# Learned estimates of DFT results for known or invented materials

Calculations on Al0.125Ga0.875N/In0.125Al0.125Ga0.75N on GaN(10−10) with ML-HSE06+SOC (remark: this method failed a lab check) yield an E<sub>c</sub>(In<sub>0.125</sub>Al<sub>0.125</sub>Ga<sub>0.75</sub>N) - E<sub>c</sub>(Al<sub>0.125</sub>Ga<sub>0.875</sub>N) of -0.3 eV.
Calculations on amorphous B41Al36La23 oxide with ML-r2SCAN+rVV10 (remark: a learned potential made the glass) yield a formation energy per atom of -3.1 eV/atom.
Calculations on PaU<sub>2</sub>S<sub>6</sub> (space group Immm, no. 71) with ML-r2SCAN meta-GGA yield a Drude plasma frequency of 0.7 eV.
Calculations on ZrNCl monolayer in contact with VN(100) with ML-r2SCAN+rVV10 yield an energy per unit area to separate the interface into unrelaxed slabs of 0.5 J/m2.